Estimated by a model fitted to DFT

- Ba2ZnAs2(010) grown on NdPO4(001): estimated r2SCAN+rVV10 work of separation 0.9 J/m^2
- P41212 Ti5Si4(001) on F-43m BP(110): estimated r2SCAN+rVV10 (remark: this method failed a lab check: work of separation) work of separation 2.4 J/m^2
- PtSe2(0001) grown on Cu2GeS3(010): estimated r2SCAN+rVV10 (remark: this method failed a lab check: work of separation) work of separation 0.3 J/m^2
- P-1 Ca2V2O7(001) on C2/m ZnV2O6(001): estimated r2SCAN+rVV10 work of separation 1 J/m^2
- Tl(10-11) grown on HfGeTe4(010): estimated r2SCAN+rVV10 (remark: this method failed a lab check: work of separation) work of separation 0.5 J/m^2
- YScO3(110) grown on K2SiF6(111): estimated r2SCAN+rVV10 work of separation 0.7 J/m^2
- HoMg(100) grown on Pd(111): estimated r2SCAN+rVV10 work of separation 4.3 J/m^2
- AgYTe2(001) grown on CaTe(100): estimated r2SCAN+rVV10 work of separation 0.3 J/m^2